Surrogate-model predictions

Within ML-estimated r2SCAN+rVV10, an orthorhombic Cr3C2(001)/cubic SrS(100) stack (remark: this method failed a lab check: work of separation) is found to have a separation work of 1.27 J/m^2.
P63/mmc Ti2InN(0001) on P42/n Zr3Ge(100) was studied in ML-estimated r2SCAN+rVV10, where its separation work equals 3.61 J/m^2.